formula; symmetry; system; theory; remark; result
Co(0001)/SrSnO₃(001); -; -; ML-r²SCAN+rVV10 with HSE06 band edges; -; Schottky barrier Φ_n 0.19 eV
Mg₄Al₃Zn₂Ga₃(211) surface; P4/mmm, no. 123; -; ML-r²SCAN; -; electron work function 3.93 eV
orthorhombic PbO(100) on top of cubic ZnS(110); -; -; ML-r²SCAN+rVV10 with HSE06 band edges; -; band offset VBM(film) − VBM(substrate) 1.20 eV
MnCoGe₄; I4/m, no. 87; -; ML-r²SCAN; -; predicted electronic band gap 0.00 eV
L12 NbIr₃(110)/tetragonal Ta₂Ni(101) interface; -; -; ML-r²SCAN+rVV10; this method failed a lab check; separation work 6.26 J/m2
tetragonal YSi₂(103) deposited on rhombohedral MoS₂(0001); -; -; ML-r²SCAN+rVV10 with HSE06 band edges; this method failed a lab check; Schottky barrier Φ_n 0.35 eV
Bi₆Pd₁₃Zn₄; Im3̄m, no. 229; neutral Zn monovacancy (VZn), at the Zn-rich extreme; ML-r²SCAN; -; defect formation energy 1.34 eV
Pd₁₂BO₃; P4/mmm, no. 123; neutral B monovacancy (VB), at the B-rich extreme; ML-r²SCAN; -; defect formation energy 1.50 eV
SnGe5O12; P-31m; interstitial O; ML-r²SCAN with HSE06 band edges; further charges may be stable; charge-state transition level (0/−1) referenced to the VBM 3.05 eV
NaGeSnN₃; Cc, no. 9; -; ML-r²SCAN+rVV10; -; elastic shear modulus 63 GPa
InAlO₃; Pnma, no. 62; Na interstitial (Naᵢ); an ML model of the study of a defect (r²SCAN, against HSE06's band edges); further charges may be stable; defect formation energy E_f (E_F at midgap, most favorable chemical potentials) 4.26 eV
Lu₆PtCl₁₀; P1̄, no. 2; -; ML-r²SCAN+rVV10; -; predicted electronic band gap 0.93 eV
BaCa₃Zn₃Ni₅; R3m, no. 160; -; ML-r²SCAN; -; bulk modulus 53 GPa
zinc diarsenide; Cmcm, no. 63; T = 300 K; ML-r²SCAN; -; lattice thermal conductivity without isotope scattering 5.2 W m⁻¹ K⁻¹
(SiO₂)₀.₅₅₁(Al₂O₃)₀.₂₀₃(Y₂O₃)₀.₁₃₈(Ta₂O₅)₀.₁₀₉ glass; -; -; ML-HSE; a learned potential made the glass; predicted electronic gap counting tail states 5.31 eV
Li₃SbSe₃; R3c, no. 161; -; ML-r²SCAN; -; electron effective mass m* 0.63 m0